Surrogate-model predictions

formula; method; remark; result
Ru(0001) on Al2SiO5(101) (andalusite structure); ML-r2SCAN+rVV10; this method failed a lab check: a work of adhesion's change between two substrates; separation work 1.08 J/m2
P-6m2 WC(10-11) on Im-3m Na(111); ML-r2SCAN+rVV10; -; ideal work of separation (W_sep) 1.3 J/m2
Pm-3m NbO(110) covered by P6_3/mmc Ti(0001); ML-r2SCAN+rVV10; -; ideal work of separation (W_sep) 3.27 J/m2
Im-3m Mo(111) covered by Pm-3m TiRe(111); ML-r2SCAN+rVV10; -; ideal work of separation (W_sep) 7.94 J/m2
Pm-3m NiAl(110) covered by Pnma NiGe(001); ML-r2SCAN+rVV10; -; ideal work of separation (W_sep) 2.44 J/m2
P6_3/m Ca5P3O12F(0001) covered by Pa-3 PdSb2(111); ML-r2SCAN+rVV10; this method failed a lab check: work of separation; ideal work of separation (W_sep) 0.73 J/m2
F-43m GaAs(111)B on I4/mcm TlInSe2(100); ML-r2SCAN+rVV10; -; ideal work of separation (W_sep) 0.44 J/m2
La(001) on PbWO4(001) (scheelite structure); ML-r2SCAN+rVV10; this method failed a lab check: a work of adhesion's change between two substrates; separation work 1.63 J/m2
Fm-3m MgSe(100) covered by I4_1/amd ThCl4(001); ML-r2SCAN+rVV10; -; ideal work of separation (W_sep) 0.5 J/m2
P42/mnm V8N(110) on P63/mmc Ru2B3(10-10); ML-r2SCAN+rVV10; -; ideal work of separation (W_sep) 6.09 J/m2
Fd-3m Fe3O4(110) covered by I4/mmm SrGa4(101); ML-r2SCAN+rVV10; -; ideal work of separation (W_sep) 1.45 J/m2
P-1 HfZrO4(001) [baddeleyite (001)] covered by Im-3m Cr(111); ML-r2SCAN+rVV10; this method failed a lab check: work of separation; ideal work of separation (W_sep) 2.17 J/m2
R-3c CaCO3(10-14) on Fm-3m SrO(100); ML-r2SCAN+rVV10; -; ideal work of separation (W_sep) 0.5 J/m2
R-3m PdCoO2(0001) covered by I4/mmm Mn2Au(110); ML-r2SCAN+rVV10; -; ideal work of separation (W_sep) 4.39 J/m2
Pm-3n V3Sn(111) covered by Cmcm Zr3AlN(001); ML-r2SCAN+rVV10; -; ideal work of separation (W_sep) 3.98 J/m2
P2_13 CoSi(110) covered by P4_2/mnm IrO2(110); ML-r2SCAN+rVV10; -; ideal work of separation (W_sep) 2.96 J/m2